Wherever a method is named below, the value is a machine-learned estimate of what it would give, not a calculation or measurement. Some random noise has been added.

For the relaxed adhesion energy (work per area to split the interface, minimized over which surface keeps the impurity) of Pd(111) in contact with rock salt-type BaO(001) across an interface containing 9.9 atoms/nm² of C (remark: this method failed a lab check: a work of adhesion's change between two substrates), surrogate r2SCAN+rVV10 yields 1.9 J/m².
The surrogate r2SCAN number for the separation energy per unit area (after relaxation, impurity kept on the side that minimizes the energy) of a film of Pt(001) on RuO2(101) (rutile structure) with 0.55 ML of N at the interface (remark: not checked against measurements) is 1.2 J/m2.
The surrogate r2SCAN result for the relaxed separation work (lower of the values for leaving the impurity on the film or on the substrate) of Mo(110) on ZrO2(001) (tetragonal zirconia structure) with 3.3 F atoms per square nanometre trapped beneath the film (remark: not checked against measurements) is about 1.59 J/m².
The value we adopt for the surrogate HSE06 binding energy (neutral pair relative to its separate neutral parts, positive if bound) of one Fe atom in an interstitial position and O substituting for N in adjacent positions in the AlN lattice is about 0.6 eV.
For the O interstitial at the junction of V3Ge and SiGe(110) (remark: an idealized interface), we find the surrogate r2SCAN segregation energy to be about -1.2 eV.
